According to ML-r2SCAN, the (100) surface of ZrO2 in P42/nmc (from the bulk band edges) has an E_vac − E_VBM of 6.3 eV.
At the ML-r²SCAN with hybrid band edges level, a-In₀.₇Hf₀.₃O₁.₆₅/GaN (remark: a learned potential made the glass; this method failed a lab check) shows a conduction band offset Ec(insulator) − Ec(semiconductor) of -0.8 eV.